## YZn2Ru3 in C2/m
ML-r2SCAN results
formation energy per atom: -0.18 eV atom⁻¹

## ScSrSi2Ge2 in P6_3/mmc
ML-r2SCAN results
formation energy per atom: -0.45 eV atom⁻¹